Properties predicted by machine learning for real and hypothetical materials:

- a-Hf16.6Si14.2Al8.7O32.1N28.4: ML-r²SCAN (remark: a learned potential made the glass) total dielectric constant (electronic + ionic) 13.9
- Rh3Hf on amorphous ZrO2: ML-r²SCAN (remark: a learned potential made the glass; this method failed a lab check) effective work function (EWF) 4.39 eV
- Zr4Cu3 (I4/mmm, no. 139), (107) surface plane: ML-r²SCAN surface formation energy 1.85 J m⁻²
- La5In2Ga4Ag5 (Immm, no. 71): ML-r²SCAN plasma frequency ωp 2.53 eV
- Hf5Si3/Si(111) interface, with Ti segregated at the interface: ML-r2SCAN with HSE06 band edges (remark: this method failed a lab check) n-type SBH 0.38 eV
- ZrF4 (P2_1/c, no. 14), sulfur substitutional on fluorine: ML-r2SCAN with HSE06 band edges (remark: further charges may be stable) trap level Et − Ev (0/−1) 5.16 eV
- Eu2Si5N8 (Cc): ML-r²SCAN predicted band-gap energy 0.53 eV
- amorphous HfSiO4 with a Tc3Bi metal gate: ML-r²SCAN (remark: a learned potential made the glass; this method failed a lab check) effective work function (EWF) 4.42 eV
- 1L PdSe2 in contact with Ta(111): ML-r2SCAN+rVV10 unrelaxed work of adhesion 6.62 J m⁻²
- K2BeSnO4 (I-4, no. 82): ML-HSE06 predicted band-gap energy 4.45 eV
- SrMgSiO4 (R3m, no. 160), strontium diffusion via vacancies, ion charge: 2, path: the easiest: ML-r2SCAN+U on a learned potential's paths activation energy for migration 1.66 eV
- amorphous Ag45Te55: ML-r²SCAN (remark: a learned potential made the glass) total dielectric constant (electronic + ionic) 27.6